# A fitted model's guesses for real and hypothetical materials (not calculations)

[ML-DFT (r2SCAN)] Ag16Al15SbSe8S24 in P1: highest thickness coupling coefficient k_t² = 1.25 %
[ML-DFT (r2SCAN)] AuLi2TaS4 in P-42m: highest thickness coupling coefficient k_t² = 0.25 %
[ML-r2SCAN+U and HSE06] BeCrTi(PO4)3 in R3c: highest thickness coupling coefficient k_t² = 0.14 %
[ML-r2SCAN+U and HSE06] Zn2Cr10InAuS18 in I-4m2: highest thickness coupling coefficient k_t² = 0.10 %
[ML-r2SCAN and HSE06] La3FeErS7 in P63: highest thickness coupling coefficient k_t² = 10.91 %
[ML-DFT (r2SCAN)] Y5O6(BO3) in Cmc21: highest thickness coupling coefficient k_t² = 0.90 %
[ML-r2SCAN+U and HSE06] Mn3TiO8 in P63mc: highest thickness coupling coefficient k_t² = 0.60 %
[ML-r2SCAN+rVV10 and r2SCAN] MgHg3Se4 in P-43m: highest thickness coupling coefficient k_t² = 1.45 %
[ML-PBEsol+U] CoNi2Sn2RhO12 in P2: highest thickness coupling coefficient k_t² = 0.25 %
[ML-DFT (r2SCAN)] Ba3Ga2Ti4O14 in P321: highest thickness coupling coefficient k_t² = 1.53 %
[ML-r2SCAN and PBEsol+U] MgMn3GaNiO8 in P63: highest thickness coupling coefficient k_t² = 0.20 %
[ML-r2SCAN+rVV10 and r2SCAN] AgBi5Se8 in F-43m: highest thickness coupling coefficient k_t² = 0.00 %
[ML-r2SCAN and HSE06] Ba2CuSi2O7 in P-421m: highest thickness coupling coefficient k_t² = 0.06 %
[ML-r2SCAN+rVV10 and r2SCAN] BaAg2Se2 in Pmm2: highest thickness coupling coefficient k_t² = 0.73 %
[ML-DFT (r2SCAN)] Dy3WSe6(BSe3) in P63: highest thickness coupling coefficient k_t² = 2.53 %
[ML-DFT (r2SCAN)] Cu2MgGeSe2S2 in C2: highest thickness coupling coefficient k_t² = 0.23 %
[ML-DFT (r2SCAN)] RbCrO3Cl in I-4m2: highest thickness coupling coefficient k_t² = 2.78 %
[ML-r2SCAN+U and HSE06] LiLaCoWO6 in P21: highest thickness coupling coefficient k_t² = 1.03 %
[ML-DFT (r2SCAN)] SrZr(SO4)3 in R3c: highest thickness coupling coefficient k_t² = 0.23 %
[ML-r2SCAN+rVV10 and r2SCAN] As2Te2S in R3m: highest thickness coupling coefficient k_t² = 10.31 %
[ML-r2SCAN and HSE06] Sr3Gd4O9 in R3: highest thickness coupling coefficient k_t² = 0.94 %
[ML-DFT (r2SCAN)] Sc3Ta3Ti2Pt4O24 in P-4: highest thickness coupling coefficient k_t² = 0.39 %
[ML-r2SCAN and HSE06] Y3OsO7 in Amm2: highest thickness coupling coefficient k_t² = 14.49 %
[ML-r2SCAN+rVV10 and r2SCAN] Cd3Se2S in Cc: highest thickness coupling coefficient k_t² = 1.22 %
[ML-DFT (r2SCAN)] Ca3ZrO5 in P63mc: highest thickness coupling coefficient k_t² = 7.35 %
[ML-r2SCAN+rVV10 and r2SCAN] ZnGa4P4S in R3m: highest thickness coupling coefficient k_t² = 0.13 %
[ML-DFT (r2SCAN)] Er6ZnGe2S14 in P3: highest thickness coupling coefficient k_t² = 22.41 %
[ML-DFT (r2SCAN)] Cu2GeBS4 in I-4: highest thickness coupling coefficient k_t² = 0.15 %
[ML-DFT (r2SCAN)] SnWO3 in P41: highest thickness coupling coefficient k_t² = 0.99 %
[ML-r2SCAN+rVV10 and r2SCAN] Ba2ZrTiS6 in Pc: highest thickness coupling coefficient k_t² = 4.41 %
[ML-r2SCAN+rVV10 and r2SCAN] MgBeGe2As4 in I-4: highest thickness coupling coefficient k_t² = 0.00 %
[ML-r2SCAN and HSE06] RhPSe in Pmn21: highest thickness coupling coefficient k_t² = 0.18 %